Machine-learned estimates follow: all values approximate what the named method would give, and none is a calculation or measurement. Some random noise has been added.

Modelling the C-on-Si substitution at an interface site in the ScSi (CrB type)/SiGe(001) stack (remark: an idealized interface) with estimated r2SCAN, one finds that the dopant segregation energy is -1.6 eV.
Using estimated r2SCAN, we find that the segregation energy for a single Al atom replacing Si placed at the HfRu (relaxed from COD 1538250)-on-Si(110) interface (remark: an idealized interface) is -1.02 eV.
The dopant segregation energy (positive if the dopant prefers the semiconductor interior to every interface site) for Ti at an interstitial site at the interface of PtSn (relaxed from COD 1539840) on Si(110) (remark: an idealized interface), according to estimated r2SCAN, is -1.57 eV.
According to estimated r2SCAN, the dopant segregation energy (positive if the dopant prefers the semiconductor interior to every interface site) for one P atom in place of a host Si atom in the interfacial region of amorphous Zr₀.₇La₀.₃O₁.₈₅/Si(001) (remark: an idealized interface; a learned potential made the glass) equals -0.5 eV.
The value we adopt for the estimated r2SCAN segregation energy (dopant energy at the best interface site minus that inside the semiconductor) of interstitial Na at the interface of ScPd₂Ga on Si(001) (remark: an idealized interface) is -1.5 eV.
Turning to Zn at a site normally held by Si at the buried interface of amorphous SiO₁.₂₂N₀.₅₂-covered Si(001) (remark: an idealized interface; a learned potential made the glass), the estimated r2SCAN solute segregation energy (energy with the dopant at its preferred interface site less that with it in the semiconductor) amounts to -0.56 eV.
With exchange and correlation described by estimated r2SCAN, the segregation energy (dopant energy at the best interface site minus that inside the semiconductor) for an extra H atom between lattice sites at the Ge(001) face beneath a layer of ZrSi (remark: an idealized interface) is -0.9 eV.
Question: For interstitial B at the interface of Ge(111) with an overlayer of Tl (remark: an idealized interface), what is the interface segregation energy (lowest-energy interface site minus semiconductor bulk site) in estimated r2SCAN? Answer: -1.4 eV.
For reference, the estimated r2SCAN interfacial segregation energy (energy at the preferred interface site, taking the semiconductor interior as zero) for the V₃Si/Ge(110) interface with an interstitial Fe atom (remark: an idealized interface) is about -2.9 eV.
Based on estimated r2SCAN, the segregation energy (best interface site versus semiconductor bulk, negative values favour pile-up) for In substituting for Si at the interface that Si(001) forms with Bi (remark: an idealized interface) is estimated at -1.43 eV.
Estimated r2SCAN interface segregation energy (referenced to the dopant inside the semiconductor, negative if the best interface site attracts it) for the Li_i defect located at the SiGe(001)/Ru boundary (remark: an idealized interface): -0.5 eV.
The dopant segregation energy (best interface site relative to the semiconductor interior, negative if the interface is preferred) obtained with estimated r2SCAN for Sc at an interstitial site at the interface of Si(001) with an overlayer of amorphous Si₀.₇Ge₀.₃O₂ (remark: an idealized interface; a learned potential made the glass) is -4.10 eV.
At the estimated r2SCAN level, the segregation energy (final minus initial energy as the dopant leaves the semiconductor interior for the best interface site) for a single W interstitial at the interface of HfZn₂ on Si(001) (remark: an idealized interface) is about -2.30 eV.
[estimated r2SCAN] The segregation energy (dopant energy at the best interface site minus that inside the semiconductor) for Cr at an interstitial site in the interfacial region of amorphous Lu₀.₈Nb₀.₂O₁.₇/Ge(001) (remark: an idealized interface; a learned potential made the glass) is about -1.7 eV.
With the estimated r2SCAN functional, the interfacial segregation energy (energy at the preferred interface site, taking the semiconductor interior as zero) for the Co interstitial at the junction of amorphous Sc₀.₉Hf₀.₁O₁.₅₅ and Si(001) (remark: an idealized interface; a learned potential made the glass) works out to 0.12 eV.
The table lists the estimated r2SCAN interface segregation energy (referenced to the dopant inside the semiconductor, negative if the best interface site attracts it) for the VSi₂/Ge(110) interface with one Ru atom in an interstitial position (remark: an idealized interface) as -3.50 eV.
Checked the estimated r2SCAN segregation energy (minimum dopant energy over interface sites minus its energy within the semiconductor) for Ag at an interstitial site in the interfacial region of Hf₃Si₂/Si(001) (remark: an idealized interface) and got -2.1 eV.
